An Y atom occupying a La lattice site in BaLaAsS in R3m, No. 160 (in the growth that favours it most) was studied in ML-r²SCAN+rVV10 with HSE06 band edges (remark: further charges may be stable), where its defect formation energy with EF halfway between the VBM and CBM equals 0.25 eV.
Within ML-r²SCAN+rVV10, NaAgAs2 in Pna21, No. 33 (at 300 K) is found to have a lattice contribution to thermal conductivity in the isotopically pure limit of 0.79 W/m-K.
Within ML-r²SCAN, a Zr2Fe6B(100) slab in Fm-3m, No. 225 is found to have a WF of 3.92 eV.
Within ML-r²SCAN, Tl3CrGa8O16 in Fd-3m, No. 227 is found to have a predicted bandgap of 1.63 eV.
La2Ge4Te5SO in P-1, No. 2 was studied in ML-r²SCAN+rVV10, where its average lattice thermal conductivity κL at room temperature without isotope scattering (Boltzmann transport equation, r2SCAN) equals 0.99 W/m-K.
Within ML-r²SCAN, amorphous SiO2/HfO2 with a dipole layer of Ce oxide (remark: a learned potential made the glass; this method failed a lab check; the HfO2 is largely crystalline) is found to have a threshold-voltage change (ΔVTH) of -0.486 V.
Within ML-r²SCAN+rVV10, C30H36N2O2 in P-1 is found to have an enthalpy of formation of -0.11 eV atom⁻¹.
CaTmAu2 in C2/m, No. 12 was studied in ML-r²SCAN, where its enthalpy of formation equals -0.91 eV atom⁻¹.
Interstitial F in Cs2ZrBr4F2 in C2/m was studied in ML-r²SCAN+rVV10 with HSE06 band edges (remark: further charges may be stable), where its (0/−) charge transition level above the VBM equals 1.30 eV.
Within ML-r²SCAN with HSE06's shift, amorphous 67La2O3·33Nb2O5 (remark: a learned potential made the glass; this method failed a lab check) is found to have a predicted band gap energy by the Tauc method of 4.71 eV.
the interface between Ti (0001) and zircon-type ZrSiO4 (101) was studied in ML-r²SCAN+rVV10 with HSE06 band edges, where its ΦBn equals 1.78 eV.
Within ML-r²SCAN, ScCaVCr6 in P-6m2, No. 187 is found to have a predicted bandgap of 0.00 eV.
Within ML-r²SCAN with HSE06 band edges, a Tb atom occupying a Sr lattice site in SrCuTeF in P4/nmm, No. 129 (remark: further charges may be stable; 4f levels left out) is found to have a (0/−) charge transition level above the VBM of 1.97 eV.
C11H9V5OS in P-1, No. 2 was studied in ML-r²SCAN+rVV10, where its mh* equals 11.5 m_e.
R-3m GeSb2Te4(0001) on Pnma CsPbBr3(010), fit 2 was studied in ML-r²SCAN+rVV10 with HSE06 band edges, where its valence band lineup (GeSb2Te4 measured from CsPbBr3) equals 0.90 eV.
AlAs/GaAs0.6875P0.3125 on ZnSe(110) was studied in ML-HSE06 + spin-orbit coupling (remark: this method failed a lab check), where its valence band lineup (AlAs measured from GaAs0.6875P0.3125) equals -0.47 eV.